These calculated values have been blurred a little, so none is exact

[approximate hybrid DFT (HSE06)] C [Fd-3m], Be on C's site next to Mg on C's site: transition level above valence band (+1/0) = 0.31 eV
[approximate hybrid DFT (HSE06)] HfO4Zr [Pc], Mg_Hf-C_O complex, alloy in an ordered configuration: transition level above valence band (+2/-1) = 3.66 eV
[approximate hybrid DFT (HSE06)] molybdenite (MoS2) [P6_3/mmc], V_S-Se_S complex (remark: Se_S–v_S(-1) has its parts in two layers; at or just beyond a band edge in HSE06): transition level above valence band (-1/-2) = 1.69 eV
[approximate hybrid DFT (HSE06)] 4H-CSi, defect pair of vanadium at the Si position and B at the C position (remark: at or just beyond a band edge in HSE06): transition level above valence band (+1/0) = 0.24 eV